Read every value below as a machine-learned estimate of what the stated method would give, not as a calculation or measurement. Some random noise has been added.

ML-predicted hybrid DFT (HSE06) predicts the E_bind (neutral pair from neutral constituents, energy released on pairing) for a chlorine–boron defect pair (Cl(i)–B(i)) in α-quartz GeO2 to be 5.52 eV.
We report the ML-predicted hybrid DFT (HSE06) binding energy (positive if they attract) (between neutral defects) for a complex of a substitutional Ag atom and a substitutional N atom (AgGe–NGe) in diamond-cubic Ge as 1.9 eV.
At the ML-predicted hybrid DFT (HSE06) level, the binding energy (positive if they attract) (between neutral defects) for Y on the Ga site neighboring Co on the Ga site in zinc-blende GaP is about 0.1 eV.
The ML-predicted hybrid DFT (HSE06) result for the E$_b$ (positive means attraction) for neutral defects of a Sb-for-Zn substitution next to the Zn vacancy (Sb$_\text{Zn}$–V$_\text{Zn}$) in wurtzite zinc oxide is about 4.1 eV.
For an extra palladium atom between lattice sites sitting between the CaGe2 (CaSi2 type) film and the Si(111) surface (remark: an idealized interface), we find the ML-predicted DFT (r2SCAN) dopant segregation energy to be -0.9 eV.
This section concerns a single tungsten interstitial attached to a vacancy whose nearest neighbours include three Bi in diamond cubic Si (Fd-3m) (remark: all defects neutral), whose binding energy of the added interstitial in ML-predicted hybrid DFT (HSE06) is 1.3 eV.
The binding energy (positive if they attract) (between neutral defects) that ML-predicted hybrid DFT (HSE06) assigns to the Cl<sub>O</sub>–Se<sub>O</sub> complex in MgO (#225) is -0.2 eV.
With the ML-predicted hybrid DFT (HSE06) functional, the pair binding energy (neutral defects, energy cost of separating the pair) for Bi on Si's site next to interstitial Pt in zinc-blende SiGe (F-43m, an ordered alloy) works out to 0.89 eV.
Estimated E_b (neutral pair from neutral constituents, positive = bound) for the Al-H pair (Al_Ge–H_i) in diamond-cubic germanium (ML-predicted hybrid DFT (HSE06)): 1.7 eV.
Note on a bromine–cadmium defect pair (Br_{Ge}–Cd_{Ge}) in diamond-cubic Ge: E_bind for neutral pair from neutral constituents (positive = bound) with ML-predicted hybrid DFT (HSE06) is 2.06 eV.
If you need the binding energy E_b for neutral defects (> 0 is attractive) for the Au_{i}–Co_{Si} complex in zinc-blende SiGe (modeled as an ordered alloy), ML-predicted hybrid DFT (HSE06) gives 1.9 eV.
The value we adopt for the ML-predicted DFT (r2SCAN) segregation energy per dopant atom of the titanium interstitial at the interface between NiAl and Si(110) (remark: an idealized interface) is -1.4 eV.
For reference, the ML-predicted hybrid DFT (HSE06) association energy (neutral defects, positive means attraction) for a Fe interstitial complexed with a Cu interstitial in cubic O₃Y₂ (Ia3̄, #206) is about 1.0 eV.
Going by ML-predicted DFT (r2SCAN), the best-site segregation energy (interface minus semiconductor interior) for the Sr5Ge3/Si(110) heterointerface hosting a substitutional boron atom (remark: an idealized interface) should be -0.3 eV.
